Estimates, from a fitted model

ML-estimated work function [electron volts]
Ta2SiTe4: 4.44
Nb3Se0.15S4.85: 5.28
NdAgGe: 3.60
NbPS4: 5.16
Pd0.2Co2.8O4: 5.49
GePt2: 5.10
YbNb4: 3.42
Ba0.02Sr0.98O2: 4.17